In2 O7 P2 (P2<sub>1</sub>/c) / ML-r2SCAN / isotopically pure average lattice thermal conductivity at room temperature (r2SCAN, BTE) 0.77 W m⁻¹ K⁻¹
In6 O12 U1 (R-3) / ML-r2SCAN / isotopically pure average lattice thermal conductivity at room temperature (r2SCAN, BTE) 3.7 W m⁻¹ K⁻¹
Ba2SrBN3 (P4/mmm), at 300 K / ML-r2SCAN / isotope-pure lattice thermal conductivity (LTC) 2.17 W m⁻¹ K⁻¹
In1 La3 Te6 (Cmc2<sub>1</sub>) / ML-r2SCAN+rVV10 / isotopically pure average lattice thermal conductivity at room temperature (r2SCAN, BTE) 1.47 W m⁻¹ K⁻¹
Ba1 La2 Ni1 O5 (Pc), at T = 300 K / ML-r2SCAN+U / isotope-pure lattice thermal conductivity (LTC) 1.52 W m⁻¹ K⁻¹
Mg3TiO5 (C2/c) / ML-r2SCAN / isotopically pure average lattice thermal conductivity at room temperature (r2SCAN, BTE) 9.3 W m⁻¹ K⁻¹
lanthanum orthoniobate (C2/m), at T = 300 K / ML-r2SCAN+U / isotope-pure lattice thermal conductivity (LTC) 3.4 W m⁻¹ K⁻¹
Ba2SrSb2 (Pnma), at 300 K / ML-r2SCAN+rVV10 / isotope-pure lattice thermal conductivity (LTC) 0.53 W m⁻¹ K⁻¹